Machine-learning estimates, not calculations

{"compound": "3C-SiC", "space_group": "F-43m", "system": "Se–vacancy complex (SeSi–VC)", "method": "ML-estimated HSE06", "binding energy (positive if they attract) (Se_Si(+1) + v_C(+2) → Se_Si–v_C(+3)) [eV]": 0.57}
{"compound": "monoclinic HfO2", "space_group": "P21/c", "system": "Cd–Be complex (Cd_Hf–Be_i)", "method": "surrogate HSE06", "binding energy (positive if they attract) (Cd_Hf(-2) + Be_i(0) → Cd_Hf–Be_i(-2)) [eV]": 0.5}
{"compound": "α-Al2O3", "space_group": "R-3c", "system": "As–Zn complex (AsO–ZnAl)", "method": "ML-predicted HSE06", "binding energy (positive if they attract) (As_O(-1) + Zn_Al(-1) → As_O–Zn_Al(-2)) [eV]": -0.25}